# Estimates from a network trained on simulations for possibly hypothetical materials (not calculations)

## NaGe2N3 (Cmc21)
ML-r²SCAN results
effective mass of the electron polaron: 0.306 m₀